# ML estimates for real and hypothetical materials

| formula | space group | system | method | remark | result |
|---|---|---|---|---|---|
| junction between In₀.₅Al₀.₁₂₅Ga₀.₃₇₅Sb and In₀.₂₅Al₀.₇₅As₀.₆₂₅Sb₀.₃₇₅, (001) orientation, at the in-plane lattice constant of InP | - | - | ML-HSE06 + SOC | this method failed a lab check | valence band offset of In₀.₅Al₀.₁₂₅Ga₀.₃₇₅Sb with respect to In₀.₂₅Al₀.₇₅As₀.₆₂₅Sb₀.₃₇₅ 0.92 eV |
| CoYN₂(031) slab | No. 38 | - | ML-RPBE | - | adsorption energy of CH₃ calculated with the RPBE functional 0.12 eV |
| K2MoF5 | P212121 | - | ML-r²SCAN+U | - | m_h* 33 m0 |
| Pd₂Al₃(110) slab | No. 139 | - | ML-r2SCAN meta-GGA | - | surface energy σ 1.07 J/m^2 |
| W(100)–monolayer GaSe interface | - | - | ML-r²SCAN+rVV10 with HSE06 band edges | this method failed a lab check | electron barrier height 1.70 eV |
| Co₂La₅Te | No. 140 | - | ML-r2SCAN meta-GGA | - | bulk elastic modulus 41.6 GPa |
| a-Y₀.₉Si₀.₁O₁.₁₃N₀.₂₈ on a GaAs substrate | - | - | ML-r²SCAN with hybrid band edges | a learned potential made the glass; this method failed a lab check | conduction band discontinuity (Y₀.₉Si₀.₁O₁.₁₃N₀.₂₈ relative to GaAs) 1.61 eV |
| Al₃MgAs₃S(010) slab | No. 31 | - | ML-r2SCAN meta-GGA | - | ionization potential 5.30 eV |
| MgCo7 | Cmmm | - | ML-r2SCAN meta-GGA | - | predicted energy gap 0.00 eV |
| I4/mmm Ba2ZrO4(001) on P63mc CdS(10-10) | - | - | ML-r²SCAN+rVV10 with HSE06 band edges | - | valence band offset of Ba₂ZrO₄ with respect to CdS -0.63 eV |
| Sc2InC | R-3m | neutral Sc vacancy, Sc-rich | ML-r2SCAN meta-GGA | - | formation enthalpy 4.61 eV |
| Nb(110)/Sr-terminated SrSnO₃(010) (orthorhombic perovskite structure) interface | - | - | ML-r²SCAN+rVV10 with HSE06 band edges | - | electron barrier height -0.23 eV |
| rhombohedral CaCO₃(101̄1) covered by tetragonal NbAs(101) | - | - | ML-r²SCAN+rVV10 | this method failed a lab check | work of interfacial separation 0.81 J/m^2 |
| Sc₂S₃ | No. 70 | cobalt-for-scandium substitution (Co_Sc) | an ML model of the study of a defect (r²SCAN, against HSE06's band edges, with one trapped carrier's self-interaction removed) | further charges may be stable | mid-gap defect formation energy in the most favourable chemical-potential limit 1.13 eV |
| Fm-3m NaCl(110) on R-3m RbHoSe2(0001) | - | - | ML-r²SCAN+rVV10 with HSE06 band edges | 4f levels left out | valence band offset of NaCl with respect to RbHoSe₂ -4.57 eV |
| amorphous Al76Si24 oxynitride with 8% N | - | - | ML-r²SCAN with HSE06's shift | a learned potential made the glass; this method failed a lab check | predicted Tauc band gap 5.60 eV |